Rough figures, taken from calculations and perturbed at random

silicon, tellurium substitutional (Te_Si) by approximate DFT-HSE06 → ε(+2/+1) − Ev 0.83 eV
ordered Hf0.5Zr0.5O2 in Pc, monoclinic, oxygen-oxygen pair (O_i–O_i), alloy in an ordered configuration by approximate DFT-HSE06 → complex binding energy for (O_i–O_i) (q = 0) formed from O_i (q = 0) + O_i (q = 0) (isolated defects minus complex) 0.22 eV
bixbyite scandia in Ia-3, cubic, Vac_O-mediated N_O diffusion, charge state -1 by approximate DFT-r2SCAN → 3D migration barrier 2.49 eV
bixbyite yttria, oxygen-oxygen pair (O_i–O_i) by approximate DFT-HSE06 → complex binding energy for (O_i–O_i) (q = +1) formed from O_i (q = 0) + O_i (q = +1) (isolated defects minus complex) 0.45 eV
zinc-blende InP in F-43m, Mg on In's site next to P on In's site by approximate DFT-HSE06 → ε(0/-1) − Ev 1.42 eV
baddeleyite (zirconium dioxide), germanium-titanium pair (Ge_Zr–Ti_Zr) by approximate DFT-HSE06 → complex binding energy for (Ge_Zr–Ti_Zr) (q = -3) formed from Ge_Zr (q = -2) + Ti_Zr (q = -1) (isolated defects minus complex) -0.12 eV
A-type lanthana, germanium-germanium pair (Ge_La–Ge_La) by approximate DFT-HSE06 → complex binding energy for (Ge_La–Ge_La) (q = +2) formed from Ge_La (q = +1) + Ge_La (q = +1) (isolated defects minus complex) -0.1 eV
β-silicon nitride in P6_3/m, hexagonal, oxygen-phosphorus pair (O_N–P_Si) by approximate DFT-HSE06 (remark: the host may rearrange around O_N(-1)) → complex binding energy for (O_N–P_Si) (q = -2) formed from O_N (q = -1) + P_Si (q = -1) (isolated defects minus complex) 1.56 eV
2H-molybdenum disulphide, phosphorus-tantalum pair (P_S–Ta_Mo) by approximate DFT-HSE06 → complex binding energy for neutral defects (isolated defects minus complex) -0.46 eV
quartz (silicon dioxide) in P3_221, trigonal, arsenic-vacancy pair (As_Si–Vac_Si) by approximate DFT-HSE06 (remark: As_Si–v_Si(+1) may not be converged) → complex binding energy for (As_Si–Vac_Si) (q = +1) formed from As_Si (q = +1) + Vac_Si (q = 0) (isolated defects minus complex) 1.25 eV
beta-Ga2O3 in C2/m, F on O's site next to Mg on Ga's site by approximate DFT-HSE06 → complex binding energy for neutral defects (isolated defects minus complex) 4.02 eV
IGZO in P2/m, monoclinic, silicon-vacancy pair (Si_Ga–Vac_Ga), alloy in an ordered configuration by approximate DFT-HSE06 (remark: Si_Ga–v_Ga can rearrange into a lower defect; v_Ga can rearrange into a lower defect) → complex binding energy for (Si_Ga–Vac_Ga) (q = -2) formed from Si_Ga (q = +1) + Vac_Ga (q = -3) (isolated defects minus complex) 1.69 eV
4H-silicon carbide in P6_3mc, hexagonal, titanium-vacancy pair (Ti_Si–Vac_C) by approximate DFT-HSE06 → complex binding energy for (Ti_Si–Vac_C) (q = -1) formed from Ti_Si (q = 0) + Vac_C (q = -1) (isolated defects minus complex) 2.46 eV
2H-tungsten diselenide in P6_3/mmc, hexagonal, oxygen-rhenium pair (O_Se–Re_W) by approximate DFT-HSE06 (remark: the donor level of Re_W is probably too deep) → complex binding energy for EF at midgap (isolated defects minus complex) -0.49 eV
bixbyite indium(III) oxide, tungsten-zinc pair (W_In–Zn_In) by approximate DFT-HSE06 → complex binding energy for neutral defects (isolated defects minus complex) 2.97 eV
baddeleyite-type hafnia, carbon-strontium pair (C_O–Sr_Hf) by approximate DFT-HSE06 → complex binding energy for (C_O–Sr_Hf) (q = -1) formed from C_O (q = +1) + Sr_Hf (q = -2) (isolated defects minus complex) 0.8 eV